Machine-learning estimates, not calculations

{"formula": "I4/mcm KN3(112) on a Pnma Cs2S(001) substrate", "xc": "estimated r2SCAN+rVV10", "interfacial work of separation [J/m²]": 0.38}
{"formula": "Fm-3m Rh2P(100) on a P-3m1 La2O2S(01-11) substrate", "xc": "estimated r2SCAN+rVV10", "remark": "this method failed a lab check: work of separation", "interfacial work of separation [J/m²]": 1.79}
{"formula": "I4/m Nb5Se4(110) on Im-3m K(110)", "xc": "estimated r2SCAN+rVV10", "interfacial work of separation [J/m²]": 0.63}
{"formula": "F-43m InP(100) on a Fm-3m BaO(100) substrate", "xc": "estimated r2SCAN+rVV10", "interfacial work of separation [J/m²]": 0.78}